Surrogate-model predictions

At the ML-estimated HSE06 level, a nearest-neighbor pair of Ca on the B site and C replacing a N atom in cubic BN shows a pair binding energy (C_N(+1) + Ca_B(+1) → C_N–Ca_B(+2)) of 1.99 eV.